| Crystal | Space group | Case | Method | Percent of lattice heat conduction due to interband phonon tunneling |
|---|---|---|---|---|
| orthorhombic CuO2F | C2221, No. 20 | 300 K | ML-r2SCAN+rVV10 | 3.4 |
| KNaIn2Sn2S8 | P-3 | at 300 K | ML-r2SCAN | 25.7 |